Estimated by a model fitted to DFT

crystal	theory	remark	work of separation per unit area [J/m^2]
Cu (111) (Fm-3m)/SrPd5 (0001) (P6/mmm) interface	ML-predicted r²SCAN+rVV10	-	3.39
YbHg (110) (Pm-3m)/ZrC (100) (Fm-3m) interface	ML-predicted r²SCAN+rVV10	-	1.72
Al (111) (Fm-3m)/GaSe (0001) (P63/mmc) interface	ML-predicted r²SCAN+rVV10	this method failed a lab check: work of separation	0.29
Fm-3m DyH2(110) on Cmcm FeAl6(100)	ML-predicted r²SCAN+rVV10	-	1.74
LaZn5 (10-10) (P6/mmm)/Ge (111) (Fd-3m) interface	ML-predicted r²SCAN+rVV10	this method failed a lab check: work of separation	2.31
Pm-3m SrHg(100) on P4/mmm CuAu(001)	ML-predicted r²SCAN+rVV10	-	2.33
CuAu3 (110) (Pm-3m)/FeP2 (001) (Pnnm) interface	ML-predicted r²SCAN+rVV10	this method failed a lab check: work of separation	2.36
LiPd (10-10) (P-6m2)/NaCl (100) (Fm-3m) interface	ML-predicted r²SCAN+rVV10	this method failed a lab check: work of separation	0.54
Nb5Ge3 (211) (I4/mcm)/CaCN2 (01-12) (R-3m) interface	ML-predicted r²SCAN+rVV10	this method failed a lab check: work of separation	0.89
PbI2 (0001) (P63mc)/RbPrSe2 (10-11) (R-3m) interface	ML-predicted r²SCAN+rVV10	-	0.16
ZrSi2 (010) (Cmcm)/NiSb2 (010) (Pnnm) interface	ML-predicted r²SCAN+rVV10	-	2.15
TmMg (100) (Pm-3m)/BeAl2O4 (101) (Pnma) interface	ML-predicted r²SCAN+rVV10	this method failed a lab check: work of separation	2
W2B (211) (I4/mcm)/BaSnO3 (110) (Pm-3m) interface	ML-predicted r²SCAN+rVV10	this method failed a lab check: work of separation	2.82
FeAl3Si2 (001) (Pbcn)/LaOCl (001) (P4/nmm) interface	ML-predicted r²SCAN+rVV10	this method failed a lab check: work of separation	0.35
I41/amd Sn(110) on Amm2 BaTiO3(010)	ML-predicted r²SCAN+rVV10	this method failed a lab check: work of separation	0.68
P-6m2 WN(10-10) on P-6m2 WC(11-20)	ML-predicted r²SCAN+rVV10	-	3.37
YPt2 (111) (Fd-3m)/NdMg2 (111) (Fd-3m) interface	ML-predicted r²SCAN+rVV10	-	3.15
P63/mmc Os(0001) on R-3m Ba3P2O8(0001)	ML-predicted r²SCAN+rVV10	this method failed a lab check: work of separation	0.54
Ag2O3 (010) (Fdd2)/MgB9N (10-11) (R-3m) interface	ML-predicted r²SCAN+rVV10	-	6.74
ZrPtGe (001) (Pnma)/GdTaO4 (010) (P2/c) interface	ML-predicted r²SCAN+rVV10	this method failed a lab check: work of separation	1.19
SmSF (001) (P4/nmm)/AlNbO4 (20-1) (C2/m) interface	ML-predicted r²SCAN+rVV10	-	0.51
Pm-3m FeNi3(100) on C2 Ni5Ge3(110)	ML-predicted r²SCAN+rVV10	-	3.61
LaMg3 (100) (Fm-3m)/YPt2 (110) (Fd-3m) interface	ML-predicted r²SCAN+rVV10	-	3
Zr2Se (100) (Pnnm)/ZrB12 (110) (Fm-3m) interface	ML-predicted r²SCAN+rVV10	-	2.76